Within ML-r2SCAN, monoclinic Sr₆TaIn₂O₁₀ [#3] is found to have a minimum Drude plasma frequency over polarization directions of 0.25 eV. Within ML-r²SCAN+U shifted to the HSE06 gap, monoclinic Cu₃B₁₄Pd₃S₂₆F₂ [#4] is found to have a n (E ∥ c, λ = 589 nm) of 2.47. Within ML-r2SCAN, Mg2Al3In6Sn [P4/mmm] is found to have a cohesive energy (E_coh) of 2.55 eV/atom. Within ML-r2SCAN, monoclinic Rb₂LaGaO₄ [#10] is found to have a cohesive energy (E_coh) of 4.79 eV/atom.